All results below come from a machine-learned surrogate that estimates what the named method would give; none is a calculation or measurement. Some random noise has been added.

In the case of the LaRh3/Ge (100) heterointerface hosting substitutional As on the Ge site (remark: an idealized interface), the bulk-to-interface transfer energy (dopant energy at the best interface site minus that in the semiconductor) from ML-r2SCAN is -1.1 eV.
Modelling the Be-on-Si substitution at the interface between a-HfTiO4 and Si (100) (remark: an idealized interface; a learned potential made the glass) with ML-r2SCAN, one finds that the dopant segregation energy (positive if the dopant prefers the semiconductor interior to every interface site) is -1.0 eV.
Evaluating the incremental interstitial binding energy for the defect in α-Ge made by adding the S interstitial to the vacancy-centred Sn3V cluster (remark: all defects neutral) with ML-HSE06 gives about 2.8 eV.
In this work, the complex binding energy (positive means attraction) for neutral defects for a defect pair of Si-site Hf and N in an interstitial position (Hf(Si)–N(i)) in zinc blende Si0.5Ge0.5 (No. 216, ordered mixed crystal) at the ML-HSE06 level is 2.1 eV.
For a system consisting of one Cr atom in an interstitial position located at the Si (100)/LaPd3 (relaxed from COD 1523422) boundary (remark: an idealized interface), the ML-r2SCAN dopant segregation energy is -1.9 eV.
Estimated segregation energy (negative when the best interface site is more stable than a site inside the semiconductor) for Pt at an interstitial site located at the Si (100)/WGe2 boundary (remark: an idealized interface) (ML-r2SCAN): -1.91 eV.
The table lists the ML-r2SCAN segregation energy (dopant energy at the best interface site minus that inside the semiconductor) for the TiRu/Si (100) heterointerface hosting substitutional N on the Si site (remark: an idealized interface) as about -1.9 eV.
For the dopant segregation energy (best interface site relative to the semiconductor interior, negative if the interface is preferred) of one W atom in an interstitial position at the interface between Cr3Si (A15) and Si (110) (remark: an idealized interface), ML-r2SCAN yields -2.68 eV.
The entry for a Nb–Ru defect pair ($\mathrm{Nb_{Si}}$–$\mathrm{Ru_{i}}$) in diamond cubic Si records the ML-HSE06 complex binding energy (energy released on pairing) for neutral defects as 1.31 eV.
For a system consisting of a layer of Ag (111) on a substrate of TiSi2 (111) (C49 structure) with 3.9e14 N atoms per square centimetre sandwiched between them (remark: this method has passed no lab check, and failed one on pairs that react), the ML-r2SCAN+rVV10 interfacial work of separation is 1.38 J/m^2.
Question: For a complex of interstitial Co and interstitial Na in cubic yttrium oxide, what is the binding energy of the complex (neutral defects, isolated defects minus complex) in ML-HSE06? Answer: 1.2 eV.
The relaxed adhesion energy (work per area to split the interface, minimized over which surface keeps the impurity) obtained with ML-r2SCAN+rVV10 for Ga2O3 (100) (β-gallia structure) coated with Tl (0001), with 1.1e15 atoms/cm² of Si at the boundary (remark: this method failed a lab check: a work of adhesion's change between two substrates) is 0.6 J/m^2.
Result for a cadmium substitutional adjacent to lithium in an interstitial position (Cd_Si–Li_i) in silicon, ML-HSE06 level, binding energy for neutral pair from neutral constituents (> 0 is attractive): 1.04 eV.
Property: binding energy (positive if they attract) (between neutral defects); system: the Ta_i-S_Si associate in zinc-blende Si0.5Ge0.5 (an ordered alloy); ML-HSE06 value: 1.1 eV.
The predicted binding energy (isolated defects minus complex) for neutral pair from neutral constituents for the (Ba(Si)–S(Si)) defect complex in diamond cubic elemental silicon, using ML-HSE06, is 3.3 eV.
Density functional theory with ML-r2SCAN puts the relaxed work of separation (cost per unit area of detaching the film, with the impurity on the more favourable face) for W (110) on Ti2N (111) (anti-rutile structure) with a sheet density of 5.2e14 O atoms per cm² trapped beneath the film (remark: not checked against measurements) at 1.3 J/m^2.
[ML-r2SCAN+rVV10] The relaxed work of separation (impurity left on the energetically preferred surface) for Au (001) in contact with GeO2 (100) (rutile structure) across an interface containing 2.6e14 C atoms per square centimetre (remark: this method failed a lab check: a work of adhesion's change between two substrates) is 0.7 J/m^2.
Density functional theory with ML-HSE06 puts the binding energy for the Ni-on-Te substitution as a nearest neighbour of substitutional Sb on the Mo site in single-layer MoTe2 (remark: all defects neutral) at 2.4 eV.
